Predictions of a model fitted to DFT for possibly hypothetical materials (not first-principles results):

Li<sub>6</sub>FeGe<sub>3</sub>Pt<sub>2</sub> in Pmm2 by ML-r2SCAN meta-GGA -> shear modulus 43.0 GPa
YSF(0001) [P6<sub>3</sub>/mmc] contacted by YNi<sub>2</sub>(110) [Fd-3m] by ML-r2SCAN+rVV10 with HSE06 band edges (remark: this method failed a lab check) -> n-type Schottky barrier 0.38 eV
Sc3Si5 on GaN(000-1) by ML-r2SCAN meta-GGA -> interfacial energy σ -0.04 J/m^2
Ni in Im-3m, Pt in dilute solid solution by ML-r2SCAN meta-GGA -> heat of solution with respect to the pure elemental solute -0.09 eV